Machine-learning estimates, not calculations

| Crystal | Theory | W_sep [J m⁻²] |
|---|---|---|
| cobalt disilicide (110)/lutetium(0001) | ML-estimated r²SCAN+rVV10 | 4.2 |